According to ML-DFT (r2SCAN), the (100) NaLiZn3Cu7 surface in Pbam has a r²SCAN adsorption energy of H2O of -0.62 eV.
According to ML-r2SCAN+rVV10, a-C-B (23 at.% B, balance C, ρ = 2.167 g/cm³) (remark: a learned potential made the glass) has a Young's modulus E of 258 GPa.